Estimates for ideal, clean interfaces

formula & theory & remark & result \\
\hline
Cu$_3$Au (111)–B-type pentoxide-structured Ta$_2$O$_5$ (110) interface & ML-r2SCAN+rVV10 & this method failed a lab check: a work of adhesion's change between two substrates & reversible work per unit area to separate the interface into two free surfaces 1 J/m2 \\
NiAl (110)–C40-structured NbSi$_2$ (11−21) interface & ML-r2SCAN+rVV10 & this method has passed no lab check, and failed one on pairs that react & reversible work per unit area to separate the interface into two free surfaces 3.09 J/m2 \\
NaCl-type NdTe (100) grown on hexagonal AlN (10-10) & ML-r2SCAN+rVV10 & this method failed a lab check: work of separation & work per unit area to separate the interface into two free surfaces 1.19 J/m2 \\
ilmenite-type CaSnO$_3$ (0001) grown on palmierite-type Ba$_3$P$_2$O$_8$ (0001) & ML-r2SCAN+rVV10 & - & work per unit area to separate the interface into two free surfaces 1.53 J/m2 \\
P4/mmm Ba2Nb5O9(001) on Fd-3m C(100) & ML-r2SCAN+rVV10 & this method failed a lab check: work of separation & work per unit area to separate the interface into two free surfaces 3.25 J/m2 \\
H-phase Ti$_2$AlN (0001) grown on hexagonal Ho (10-11) & ML-r2SCAN+rVV10 & - & work per unit area to separate the interface into two free surfaces 3.11 J/m2 \\
orthorhombic V$_2$MoO$_8$ (010) grown on monoclinic ZnAs$_2$ (100) & ML-r2SCAN+rVV10 & - & work per unit area to separate the interface into two free surfaces 0.75 J/m2 \\
rhombohedral Ag$_3$AsSe$_3$ (11-20) grown on orthorhombic GaO$_2$H (100) & ML-r2SCAN+rVV10 & - & work per unit area to separate the interface into two free surfaces 0.33 J/m2 \\